Estimates, from a fitted model

For each compound: ML-estimated highest phonon frequency [cm⁻¹]; ML-estimated formation enthalpy [eV/atom]; ML-estimated modulus of compression [GPa]; ML-estimated modulus of elasticity [GPa]
Rb₂CCl₆ is 855 -1.3 10.4 12.4
LiV₂AlO₄ is 656 -2.7 169 237
CsBi(WO₄)₂ is 963 -2.1 69 87
Cl₇GdLi₂Rb₂ is 308 -2.4 23.1 27.3
ZrSnS₄ is 352 -1.1 34.6 55
GdCoO3 is 669 -2.6 177 236
Na2AgSi3 is 483 -0.09 36.2 47.7
YbAg₃S₃ is 301 -0.8 60 46.6
RbGa₂Co is 307 -0.18 33.8 41.3
K₃FeF₆ is 518 -2.9 38.4 43.4
Ba₀.₃₆Sr₀.₆₄O is 310 -3.0 84 122
Li2Co(MoO4)2 is 915 -2.0 73 89
K0.11H0.15Mn0.08Co0.92O2.05 is 1221 -1.3 88 101
PbIr6SnF22 is 628 -1.7 41.8 47.4
LiB₁₂ is 1125 -0.17 185 410
N₆Br₄O₂ is 1531 0.18 8.5 12.5